Estimates for ideal, clean interfaces

Cmc21 Ag5SbS4(110) on R-3m KNdS2(0001) by ML-predicted r²SCAN+rVV10 => work per unit area to separate the interface into two free surfaces 0.49 J m-2
hexagonal WC(11-20) grown on A15 Nb3Au(100) by ML-predicted r²SCAN+rVV10 => work per unit area to separate the interface into two free surfaces 5.44 J m-2
P-3m1 CaMg2As2(0001) on R-3 NiTiO3(0001) by ML-predicted r²SCAN+rVV10 => work per unit area to separate the interface into two free surfaces 1.66 J m-2
cubic LiZn(110) grown on cubic PbSe(100) by ML-predicted r²SCAN+rVV10 (remark: this method failed a lab check: work of separation) => work per unit area to separate the interface into two free surfaces 1.05 J m-2
orthorhombic perovskite SrRuO3(010) grown on hexagonal Ti(10-10) by ML-predicted r²SCAN+rVV10 => work per unit area to separate the interface into two free surfaces 6.62 J m-2
tetragonal Cs2HgO2(001) grown on cubic Ge(110) by ML-predicted r²SCAN+rVV10 => work per unit area to separate the interface into two free surfaces 0.29 J m-2
Sb(0001) on OsO2(110) (rutile structure) by ML-predicted r²SCAN+rVV10 (remark: this method has passed no lab check, and failed one on pairs that react) => reversible work per unit area to separate the interface into two free surfaces 1 J m-2
C15 LuIr2(110) grown on cubic Fe(111) by ML-predicted r²SCAN+rVV10 => work per unit area to separate the interface into two free surfaces 4.24 J m-2
L12 NbRh3(110) grown on cubic BaF2(110) by ML-predicted r²SCAN+rVV10 (remark: this method failed a lab check: work of separation) => work per unit area to separate the interface into two free surfaces 0.9 J m-2
cubic YIr2(100) grown on C15 MgCu2(100) by ML-predicted r²SCAN+rVV10 => work per unit area to separate the interface into two free surfaces 2.97 J m-2
C40 TaGe2(0001) grown on hexagonal SrCuAs(11-20) by ML-predicted r²SCAN+rVV10 (remark: this method failed a lab check: work of separation) => work per unit area to separate the interface into two free surfaces 1.77 J m-2
4H SiC(10-10) grown on antifluorite Na2Te(111) by ML-predicted r²SCAN+rVV10 => work per unit area to separate the interface into two free surfaces 0.79 J m-2